Estimates for ideal, clean interfaces

## Ir(110) (Fm-3m)/BaAgP(0001) (P63/mmc) interface
ML-estimated r2SCAN+rVV10 results
remark: this method failed a lab check: work of separation
interface separation energy: 1.39 J/m²

## TaB2(0001) (P6/mmm)/Pt(110) (Fm-3m) interface
ML-estimated r2SCAN+rVV10 results
interface separation energy: 6.18 J/m²

## Sn(101) (I41/amd)/PbI2(0001) (P63mc) [4H polytype] interface
ML-estimated r2SCAN+rVV10 results
remark: this method failed a lab check: work of separation
interface separation energy: 0.25 J/m²

## CoSn(0001) (P6/mmm)/Ru(10-10) (P63/mmc) interface
ML-estimated r2SCAN+rVV10 results
interface separation energy: 4.59 J/m²

## CaTiSiO5(100) (P21/c)/UO2F2(0001) (R-3m) interface
ML-estimated r2SCAN+rVV10 results
interface separation energy: 0.42 J/m²

## LaGa2(10-12) (P6/mmm)/KErTe2(10-11) (R-3m) interface
ML-estimated r2SCAN+rVV10 results
remark: this method failed a lab check: work of separation
interface separation energy: 1.01 J/m²

## Pm-3m MgAu(100) on Ccce AuSn4(010)
ML-estimated r2SCAN+rVV10 results
interface separation energy: 1.5 J/m²

## Ir(001) on CdF2(111) (fluorite structure)
ML-estimated r2SCAN+rVV10 results
remark: this method failed a lab check: a work of adhesion's change between two substrates
work of interfacial separation per unit area: 0.89 J/m²

## WC(10-10) (P-6m2)/CoAl2O4(100) (Fd-3m) interface
ML-estimated r2SCAN+rVV10 results
remark: this method failed a lab check: work of separation
interface separation energy: 1.7 J/m²

## RhSi(100) (P213)/TeO2(101) (P41212) interface
ML-estimated r2SCAN+rVV10 results
remark: this method failed a lab check: work of separation
interface separation energy: 1.25 J/m²

## TaAs(101) (I41md)/AgInS2(101) (I-42d) interface
ML-estimated r2SCAN+rVV10 results
remark: this method failed a lab check: work of separation
interface separation energy: 1.72 J/m²

## TaB(001) (Cmcm)/NiB(010) (Cmcm) interface
ML-estimated r2SCAN+rVV10 results
interface separation energy: 4.08 J/m²

## SrTiO3(110) (Pm-3m)/InGaZnO4(11-20) (R3m) interface
ML-estimated r2SCAN+rVV10 results
interface separation energy: 1.06 J/m²

## Ca3WO6(10-1) (P21/c)/AgBr(110) (Fm-3m) interface
ML-estimated r2SCAN+rVV10 results
interface separation energy: 0.95 J/m²

## CuAl2(101) (I4/mcm)/PbTe(111) (Fm-3m) interface
ML-estimated r2SCAN+rVV10 results
remark: this method failed a lab check: work of separation
interface separation energy: 0.74 J/m²

## RuAl(100) (Pm-3m)/Nb3B2(110) (P4/mbm) interface
ML-estimated r2SCAN+rVV10 results
interface separation energy: 5.97 J/m²